Calculated results with some random noise added

1. alpha-Al2O3 (R-3c), Hf on Al's site next to interstitial H: approximate HSE06 E_CBM - E(-1/0) 0 eV
2. m-hafnium oxide, W_Hf-Oᵢ pair: approximate HSE06 (remark: W_Hf–O_i(+2) is lower with its parts further apart) E_CBM - E(0/+2) 4.17 eV